Estimated by a model fitted to DFT

ML-r2SCAN+rVV10 predicts that a tetragonal SrNb4O6(001)/cubic CoAl2O4(100) stack (remark: this method failed a lab check: work of separation) has an interfacial work of separation of 2.5 J m-2.
ML-r2SCAN+rVV10 predicts that a cubic FeNi3(111)/trigonal GeO2(10-11) stack (remark: this method failed a lab check: work of separation) has an interfacial work of separation of 1.9 J m-2.
ML-r2SCAN+rVV10 gives a hexagonal Sr(0001)/cubic FeNi3(111) stack an interfacial work of separation of 2.3 J m-2.
ML-r2SCAN+rVV10 gives a cubic NbIr3(111)/cubic Mg2Sn(111) stack (remark: this method failed a lab check: work of separation) an interfacial work of separation of 2.4 J m-2.
ML-r2SCAN+rVV10 gives a TaN(10-10) (P-62m)/trigonal Mg4Nb2O9(0001) stack (remark: this method failed a lab check: work of separation) an interfacial work of separation of 2.2 J m-2.
ML-r2SCAN+rVV10 gives Fm-3m Rh(110) on Im-3m K(100) an interfacial work of separation of 1.6 J m-2.
ML-r2SCAN+rVV10 gives a film of Cu(001) on MgF2(100) (rutile type) (remark: this method failed a lab check: a work of adhesion's change between two substrates) an interfacial work of separation of 0.4 J m-2.
ML-r2SCAN+rVV10 gives a hexagonal Ru7B3(10-10)/cubic MgCu2(100) stack an interfacial work of separation of 3.7 J m-2.
ML-r2SCAN+rVV10 gives a cubic Si(110)/cubic Li2AgSb(110) stack an interfacial work of separation of 1.5 J m-2.
ML-r2SCAN+rVV10 predicts that Fm-3m Tl2PtCl6(110) on F-43m CdTe(110) has an interfacial work of separation of 0.3 J m-2.
ML-r2SCAN+rVV10 gives Fm-3m HfN(100) on P4/mbm Hf3Si2(111) an interfacial work of separation of 2.6 J m-2.
ML-r2SCAN+rVV10 gives an orthorhombic RuAl2(001)/cubic GaAs(100) stack an interfacial work of separation of 1.8 J m-2.